Estimated by a model fitted to DFT

## C (space group Fd$\bar{3}$m), beryllium–chlorine complex (BeC–ClC)
surrogate DFT-HSE06 results
remark: shallow levels aren't counted
transition level above valence band (0/-1): 3.42 eV